ML-HSE06 + spin-orbit coupling predicts that Hg0.4375Zn0.0625Cd0.5Te/InxAl1−xAs (x = 0.3125), (001) orientation, at the in-plane lattice constant of In0.25Al0.75As (remark: this method failed a lab check) has a band offset CBM(second layer) − CBM(first layer) of 0.72 eV.